All results below come from a machine-learned surrogate that estimates what the named method would give; none is a calculation or measurement. Some random noise has been added.

For the interfacial segregation energy of one Sc atom in an interstitial position where NbGe2 meets Si(110) (remark: an idealized interface), ML-r2SCAN yields -2.8 eV.
ML-r2SCAN+rVV10 relaxed separation work (lower of the values for leaving the impurity on the film or on the substrate) for the Tl(0001)/Mo2C(110) (ζ-Fe2N structure) interface with H at 0.36 monolayer coverage (remark: this method has passed no lab check, and failed one on pairs that react): 1.8 J/m2.
Checked the ML-HSE06 binding energy (separated minus paired, all defects neutral) for an interstitial Cu atom and an interstitial Cl atom in adjacent positions in the ZnSe (F-43m) lattice and got about 2.1 eV.
Our ML-HSE06 estimate of the pair dissociation energy (energy needed to split the neutral pair into isolated neutral defects) for Se on a host lattice site in the first coordination shell of interstitial Cl in Si is 1.75 eV.
Going by ML-HSE06, the defect-pair binding energy for Si with Ti at a site normally held by Si sitting right next to a substitutional P atom (remark: all defects neutral) should be about 1.5 eV.
For the nearest-neighbour pair of an interstitial Ag atom and one As atom in place of a host Ge atom in Ge (remark: all defects neutral), the ML-HSE06 binding energy is about 0.32 eV.
The table lists the ML-r2SCAN interfacial dopant segregation energy for substitutional Zn at the CuGa2 (relaxed from COD 1524302)/Si(111) interface (remark: an idealized interface) as -0.45 eV.
Note on an extra Pt atom between lattice sites at the interface of amorphous Al2Hf2O7 on Si(001) (remark: an idealized interface; a learned potential made the glass): dopant segregation energy with ML-r2SCAN is about -0.7 eV.
For an interstitial Ta atom added to a vacancy with four Be on neighbouring lattice sites in silicon (remark: all defects neutral), the interstitial-to-cluster binding energy at the ML-HSE06 level of theory is about 2.8 eV.
Applied to Be at a site normally held by Si at the interface that Si(111) forms with HfN (remark: an idealized interface), ML-r2SCAN gives the interfacial segregation energy as -1.64 eV.
If ML-HSE06 is used for the first-neighbour pair formed by the Se_Si substitutional defect and a single Fe interstitial in SiGe (remark: all defects neutral), the resulting pairwise binding energy is 0.6 eV.
Estimated total binding energy (fully separated minus clustered, neutral charge states throughout) for a cluster of two B and two Sb substituted next to a vacancy in germanium (ML-HSE06): 3.51 eV.
For the segregation energy per dopant atom for a single Mn interstitial located at the Si(111)/CuGa2 boundary (remark: an idealized interface), the ML-r2SCAN value is -1.9 eV.
For the association energy (energy released on pairing, with all species neutral) of the N interstitial directly beside an extra Co atom between lattice sites in zinc-blende GaSb, ML-HSE06 yields 2.2 eV.
